ML-r2SCAN+rVV10 shifted to the HSE06 gap predicts that tetragonal Ra₂FrF₅ (I4/mmm) has an α_dir(589 nm) of 0.0 per μm.

ML-r2SCAN+rVV10 gives tetragonal Bi₅Al₃La₂S₁₅ (P4₂/n) an arithmetic mean of the phonon frequencies of 198 cm-1.

ML-r2SCAN+U gives monoclinic TiCuAg₂O₄ (P2/m) (for T = 300 K) a Λ_median of heat-carrying phonons of 10.0 nm.

ML-r2SCAN predicts that tetragonal RuZnSeO₆ (P4₂nm) (for T = 300 K) has a κ-weighted median phonon speed of 3.87 km/s.

ML-r2SCAN gives rhombohedral W₄VHf₃ (R3̄m) a R at λ = 633 nm of 55.6 %.

ML-r2SCAN+rVV10 with HSE06 band edges gives a cubic RbI (110)/tetragonal CuGaSe₂ (110) heterostructure a conduction band discontinuity ΔEc (positive if higher in RbI) of 1.51 eV.

ML-r2SCAN gives tetragonal Ni₉Sc₂Ge (P4/mmm) a real part of the relative permittivity at 633 nm of -6.3.

ML-r2SCAN+rVV10 predicts that orthorhombic BiCdSr₂Sb (Cmc2₁) has a Debye temp. (from avg. phonon frequency) of 176 K.

ML-r2SCAN+U predicts that Zn3WO6 (R-3) has a Debye temperature of 420 K.

ML-r2SCAN gives tetragonal CdPt₂Ce₂(110) surface (P4/mbm) a scalar surface stress ½ Tr f (positive if tensile) of 0.76 N/m.

ML-r2SCAN+U gives rhombohedral MnIn₃O₆ (R3̄) an ab-plane hole mass of 4.5 m_e.

ML-r2SCAN gives monoclinic Ru₄Tb₃Ti₂ (P2₁/c) a R at λ = 650 nm of 57.3 %.

ML-HSE06 predicts that orthorhombic AuCu₃Fe₂O₁₀Gd₂ (Pbam) has a largest site-resolved magnetic moment of 6.5 μB.

ML-r2SCAN+rVV10 gives hexagonal Y₂CuPdLa₂ (P6̄m2) a figure of merit ρ0λ of 21.3 ×10⁻¹⁶ Ω m².

ML-r2SCAN predicts that tetragonal WCaSr₂O₆ (I4/m) has a mh* along c of 3.7 m_e.

ML-r2SCAN+U gives triclinic SbCrGaF₆ (P1) an estimated ∂Eg/∂(ln V) of 1.13 eV.

ML-r2SCAN+U gives monoclinic MoHfNi₂O₆ (P2₁/c) a modulus of elasticity of 233 GPa.

ML-r2SCAN+rVV10 shifted to the HSE06 gap predicts that tetragonal KAt₂ (I4/mmm) has an estimated E_onset − Eg of 0.073 eV.

ML-r2SCAN+SOC gives monoclinic YTaP₂O₁₂Se (Cc) a conduction-band spin splitting Δc of 0.9 meV.

ML-r2SCAN+rVV10 gives Fm-3m Pt(110) on Fm-3m Co2MnGa(110) a contact potential difference of 0.70 eV.

ML-HSE06 predicts that Ba3SiSe3O14 (P21/c) has an estimated lowest direct energy gap with spin–orbit effects of 5.56 eV.

ML-r2SCAN gives tetragonal ordered Fe₂RhGe₀.₅Si₀.₅ (P4̄m2) a modulus of elasticity of 188 GPa.

ML-r2SCAN shifted to the HSE06 gap predicts that BaNaLaScAgSe5 (P-1) has an estimated E_onset − Eg of 0.633 eV.

ML-r2SCAN+U predicts that rhombohedral Co₂H₂ClO₂F (R3m) has a mean-field critical temperature of 44 K.